Machine-learning estimates, not calculations

compound  space group  case  functional  result
beta-gallium oxide  C2/m  F–Se defect pair (F_O–Se_O)  ML-estimated HSE06  binding energy (positive if they attract) (F_O(+1) + Se_O(+4) → F_O–Se_O(+5)) -0.98 eV
α-quartz germanium dioxide  P3_121  Cr interstitial complexed with the vanadium interstitial  ML-estimated HSE06  binding energy (positive if they attract) (between neutral defects) 1.48 eV
bixbyite indium oxide  Ia-3  Hf–Mn defect pair (Hf_In–Mn_i)  ML-HSE06  binding energy (positive if they attract) (Hf_In(+1) + Mn_i(+3) → Hf_In–Mn_i(+4)) -1.1 eV
2H-MoS2  P63/mmc  N on S's site next to Si on Mo's site  surrogate HSE06  binding energy (positive if they attract) (N_S(-1) + Si_Mo(-2) → N_S–Si_Mo(-3)) -0.83 eV
HZO  Pc  Sr–vacancy defect pair (Sr_Hf–V_Zr), alloy in an ordered configuration  surrogate HSE06  binding energy (positive if they attract) (Sr_Hf(-2) + v_Zr(-2) → Sr_Hf–v_Zr(-4)) 0.48 eV
zinc-blende InP  F-43m  Ge on In's site next to Si on In's site  estimated HSE06  binding energy (positive if they attract) (Fermi level at the conduction band's bottom) -0.34 eV
α-alumina  R-3c  Be–S defect pair (Be_Al–S_O)  surrogate HSE06  binding energy (positive if they attract) (between neutral defects) 1.91 eV
3C-silicon carbide  -  B–Li defect pair (B_C–Li_i)  surrogate HSE06  binding energy (positive if they attract) (B_C(0) + Li_i(+1) → B_C–Li_i(+1)) 0.48 eV